Q: What does ML-r2SCAN+rVV10 with HSE06 band edges give for S_Mn in orthorhombic MnCdS₂ (space group Pna2₁) (growth conditions most conducive to defect formation) (remark: further charges may be stable)?
A: The defect formation energy of the +2 charge state for EF at the valence band edge is 1.00 eV.

Task: estimate the ML-r2SCAN meta-GGA result for Sr2Gd2SiO7 (space group P21) (at 300 K).
Answer: heat-capacity-weighted anharmonic phonon linewidth as a percentage of frequency 4.15

Q: What does ML-r2SCAN shifted to the HSE06 gap give for orthorhombic SrP₂O₆ (strontium metaphosphate) (space group P2₁2₁2₁)?
A: The refractive index n in the crystallographic c direction at λ = 589 nm is 1.60.

Q: What does ML-r2SCAN shifted to the HSE06 gap give for Li3NaV2O7 (space group C2/m)?
A: The refractive index in the long-wavelength limit is 1.86.